KBH4 [Pnma], (001) surface by ML-r2SCAN -> E_vac − E_VBM 7.24 eV
CsTaF6 (caesium hexafluorotantalate) [R-3], (01-12) face by ML-r2SCAN+rVV10 -> E_vac − E_VBM 9.76 eV
MnGeSi2N5 [P21/c], (010) surface by ML-r2SCAN+rVV10 -> E_vac − E_VBM 5.31 eV
Pb2GeO4 (lead orthogermanate) [Pc], (10-1) face by ML-r2SCAN -> E_vac − E_VBM 5.48 eV
Bi3AsTe3 [P21/m], (101) face by ML-r2SCAN+rVV10 -> E_vac − E_VBM 4.94 eV
Al2Ti3O7S2 [Pbcm], (010) face by ML-r2SCAN -> E_vac − E_VBM 6.70 eV
Al2As6O11 [P-3m1], (0001) face by ML-r2SCAN -> E_vac − E_VBM 5.76 eV
Be3Hg2S5 [Pbcn], (110) face by ML-r2SCAN+rVV10 -> E_vac − E_VBM 6.30 eV
SrCaSnSe4 [P31], (10-11) surface by ML-r2SCAN+rVV10 -> E_vac − E_VBM 5.45 eV
Ca3BP3 [P4/mmm], (110) face by ML-r2SCAN+rVV10 -> E_vac − E_VBM 3.59 eV
ZnTa2O5(OH)2 [Amm2], (010) face by ML-r2SCAN+rVV10 -> E_vac − E_VBM 6.70 eV
SrGaS3 [C2/c], (111) face by ML-r2SCAN -> E_vac − E_VBM 5.27 eV
Sr2SeH6 [Fm-3m], (111) surface by ML-r2SCAN+rVV10 -> E_vac − E_VBM 4.61 eV
Cs2Rb2ZnCl6 [Imm2], (110) face by ML-r2SCAN+U+rVV10 -> E_vac − E_VBM 6.00 eV
CsMgBi [P-6m2], (11-22) face by ML-RPBE -> E_vac − E_VBM 3.17 eV
Rb3NbTeS3 [Pmc21], (110) face by ML-r2SCAN+rVV10 -> E_vac − E_VBM 4.55 eV
delta-lanthanum metaborate, (010) face by ML-r2SCAN -> E_vac − E_VBM 6.83 eV
CaIn2O4 [R-3m], (10-11) surface by ML-r2SCAN -> E_vac − E_VBM 5.50 eV
LiAgWO4 [Imma], (101) surface by ML-r2SCAN -> E_vac − E_VBM 5.39 eV
K2ZrTeO6 [Fm-3m], (210) face by ML-r2SCAN -> E_vac − E_VBM 4.83 eV
LaOF [Pm], (110) surface by ML-r2SCAN -> E_vac − E_VBM 5.18 eV
NbFeB2C2F12 [P-1], (001) surface by ML-r2SCAN+rVV10 -> E_vac − E_VBM 6.25 eV
HfGe2Se6 [Pbcn], (010) face by ML-r2SCAN -> E_vac − E_VBM 6.00 eV
Rh24ZrSi5O48 [P2/m], (101) face by ML-r2SCAN -> E_vac − E_VBM 5.35 eV
Ca2CuF6 [Cmce], (100) surface by ML-r2SCAN+rVV10 -> E_vac − E_VBM 8.06 eV
RbBaCaH3S [P4/nmm], (001) face by ML-r2SCAN -> E_vac − E_VBM 3.83 eV
CdGaSiAs3 [Cc], (010) face by ML-r2SCAN -> E_vac − E_VBM 5.29 eV
PbSn3O8 [P-421m], (101) surface by ML-r2SCAN -> E_vac − E_VBM 7.47 eV
CrP3O9 (chromium(III) metaphosphate) [C2/c], (100) face by ML-r2SCAN -> E_vac − E_VBM 7.26 eV
Sr3ZnSi2O8 [Pm], (121) face by ML-r2SCAN -> E_vac − E_VBM 5.72 eV
PbFCl-type dysprosium oxide chloride, (110) face by ML-r2SCAN+rVV10 (remark: 4f levels left out) -> E_vac − E_VBM 6.62 eV
MgNi6O7 [P-3m1], (01-13) face by ML-r2SCAN+U -> E_vac − E_VBM 5.05 eV